Within ML-DFT (r2SCAN), crystalline TaTc deposited on a-SiO2 (remark: a learned potential made the glass) is found to have an ideal work of separation with unrelaxed surfaces of 2.07 J m⁻².

Within ML-r²SCAN+rVV10, Ca4Cl12RbTl3 (space group Im-3, #204) is found to have an effective mass of holes of 4.0 m₀.

The (112) surface of Ag2MnGeS4 (space group I-42m) was studied in ML-r²SCAN+rVV10, where its surface energy γ equals 0.63 J m⁻².

Within ML-r²SCAN+U and HSE06, Ba2BiInO8Sr2 (space group P-1, #2) is found to have a static k value of 19.3.

Within ML-HSE06+SOC, the In0.25Ga0.75As/Hg0.125Zn0.875Se interface, coherently strained to (001)-oriented Zn0.875Cd0.125Se (remark: this method failed a lab check) is found to have a CBO (Hg0.125Zn0.875Se relative to In0.25Ga0.75As) of 0.15 eV.

Within ML-hybrid DFT (HSE06), Ca16O48RuTi12Zr3 (space group P1, #1) is found to have an estimated band gap of 2.13 eV.

Within ML-DFT (r2SCAN), CaHf2Pb6S8 (space group P-31m, #162) is found to have an estimated band gap of 0.00 eV.

Within ML-DFT (r2SCAN), AlCaGa (space group P213, #198) is found to have a plasma energy of 2.00 eV.